Estimated by a model fitted to DFT

SiGe [F-43m], Co_int with charge 0, ordered zinc-blende / surrogate r2SCAN / migration energy: 0.39 eV